## LaScIr$_4$ [No. 216]
ML-DFT-r2SCAN results
solar-weighted absorptance of an optically thick sample: 32.1 %

## LaIn$_4$Pd$_4$Pt$_2$Au [No. 123]
ML-DFT-r2SCAN results
solar-weighted absorptance of an optically thick sample: 34.5 %

## ordered Pd$_2$Mg$_{0.5}$Zn$_{0.5}$Al [No. 166]
ML-DFT-r2SCAN results
solar-weighted absorptance of an optically thick sample: 23.2 %

## Sr$_3$Mg$_8$ [No. 71]
ML-DFT-r2SCAN results
solar-weighted absorptance of an optically thick sample: 23.6 %

## La$_3$Mg$_3$Pt$_2$Au [No. 189]
ML-DFT-r2SCAN results
solar-weighted absorptance of an optically thick sample: 38.5 %

## Nb3Rh2Ag3 [Pmmm]
ML-DFT-r2SCAN results
solar-weighted absorptance of an optically thick sample: 35.1 %

## ordered Si$_{0.25}$Ge$_{0.75}$IrSe$_4$ [No. 187]
ML-r²SCAN+rVV10 results
solar-weighted absorptance of an optically thick sample: 64.4 %

## Ti2TcIr2AuAl2 [P-4m2]
ML-DFT-r2SCAN results
solar-weighted absorptance of an optically thick sample: 48.3 %

## La$_2$CuNi [No. 38]
ML-DFT-r2SCAN results
solar-weighted absorptance of an optically thick sample: 38.3 %

## Pd$_3$PS$_2$ [No. 71]
ML-DFT-r2SCAN results
solar-weighted absorptance of an optically thick sample: 46.1 %

## BaSbAl [No. 47]
ML-r²SCAN+rVV10 results
solar-weighted absorptance of an optically thick sample: 60.7 %

## LaAlInPd$_8$ [No. 164]
ML-DFT-r2SCAN results
solar-weighted absorptance of an optically thick sample: 41.1 %

## CoRhPdAl [F-43m]
ML-DFT-r2SCAN results
solar-weighted absorptance of an optically thick sample: 40.7 %

## BaMg$_2$Rh$_2$ [No. 127]
ML-DFT-r2SCAN results
solar-weighted absorptance of an optically thick sample: 46.2 %

## Zr2Rh2Sb [Immm]
ML-DFT-r2SCAN results
solar-weighted absorptance of an optically thick sample: 45.1 %

## Ca$_2$LaAu$_9$ [No. 166]
ML-DFT-r2SCAN results
solar-weighted absorptance of an optically thick sample: 33.4 %